ML-DFT (r2SCAN) predicts that GaAl2Sb3 (gallium aluminum antimonide) (R3m) has a vibrational Helmholtz energy A_vib at 200 K of 7.8 meV per atom.